Crystal, Method, Remark, Electron barrier height [eV]
"hexagonal dihafnium sulfide (0001)/hexagonal sodium peroxide (10-10) interface, coincidence cell 2", ML-r2SCAN+rVV10 with HSE06 band edges, this method failed a lab check, 1.00
"Pm-3m NdHg(110) on Cmcm Ca3VN3(100), fit 2", ML-r2SCAN+rVV10 with HSE06 band edges, this method failed a lab check; 4f levels left out, 0.76